# Output of a DFT surrogate for real and hypothetical materials (not calculations)

Compound  Symmetry  Theory  Remark  Result
Ga₂AsSb (001) covered by YPt₃  -  ML-r2SCAN with HSE06 band edges  this method failed a lab check  ΦBn 0.12 eV
NbOIBr  C2  ML-HSE06 with spin-orbit coupling where it matters, over all directions  -  electron band mass 0.94 m_e